{"formula": "amorphous Sb8As7Se40Te45", "xc": "ML-DFT (r2SCAN)", "remark": "a learned potential made the glass", "static relative permittivity": 26.7}
{"formula": "SrSi3Sb7Se3S15", "sg": "C2221, no. 20", "xc": "ML-hybrid DFT (HSE06)", "clamped-ion dielectric permittivity ε(∞)": 7.59}
{"formula": "Sr3TiGe2F18", "sg": "R-3", "case": "(10-11) surface, from the bulk band edges", "xc": "ML-DFT (r2SCAN)", "ionization potential [eV]": 9.79}
{"formula": "Ca2Pd3Sn2", "sg": "C2/m", "xc": "ML-DFT (r2SCAN)", "bulk modulus B0 [GPa]": 73}
{"formula": "MgGeO3 (magnesium metagermanate)", "sg": "Cmcm, no. 63", "case": "Be interstitial", "xc": "an ML model of the study of a defect (r2SCAN, against HSE06's band edges, with one trapped carrier's self-interaction removed)", "remark": "further charges may be stable", "E_f(defect) at EF = (EV + EC)/2 for the most favorable chemical potentials [eV]": 1.57}
{"formula": "U4Rh9Si5(0001)", "sg": "R-3m, no. 166", "xc": "ML-DFT (r2SCAN)", "work function [eV]": 3.41}
{"formula": "CaZrCl6", "sg": "Pmma, no. 51", "xc": "ML-r2SCAN+rVV10", "CBM effective mass [mₑ]": 3.5}
{"formula": "melt-quenched amorphous Ga0.8Al0.12Zr0.08O1.54", "xc": "ML-r2SCAN+rVV10", "remark": "a learned potential made the glass", "mass density [g/cm³]": 5.03}
{"formula": "Y3Ga2Ag2Hg", "sg": "Fm-3m", "xc": "ML-DFT (r2SCAN)", "plasma frequency [eV]": 3.34}
{"formula": "P-31m BaSb2O6(11-20) on P63/mmc MoTe2(0001)", "xc": "ML-r2SCAN+rVV10 with HSE06 band edges", "hole barrier from the film into the substrate [eV]": -3.25}
{"formula": "melt-quenched amorphous PTaOxNy (P:Ta = 96:4, O:N = 50:50)", "xc": "ML-DFT (r2SCAN)", "remark": "a learned potential made the glass", "static relative permittivity": 7.05}
{"formula": "ruthenium aluminide (110) deposited on zinc oxide (11−20)", "xc": "ML-r2SCAN+rVV10", "remark": "this method failed a lab check", "ideal work of separation (W_sep) [J/m²]": 1.82}
{"formula": "Pd5GaAs", "sg": "R-3", "case": "(11-20) surface", "xc": "ML-DFT (r2SCAN)", "work function [eV]": 4.58}
{"formula": "Y3Pt2Ga7", "sg": "Cmmm", "xc": "ML-DFT (r2SCAN)", "predicted band gap Eg [eV]": 0.00}
{"formula": "Mn6Al12Co3Sn12Pd16", "sg": "P-43m, no. 215", "xc": "ML-r2SCAN+rVV10", "bulk modulus B0 [GPa]": 123}
{"formula": "melt-quenched amorphous La0.52Si0.3Al0.18O1.65", "xc": "ML-DFT (r2SCAN)", "remark": "a learned potential made the glass", "ΔE_form [eV atom⁻¹]": -3.42}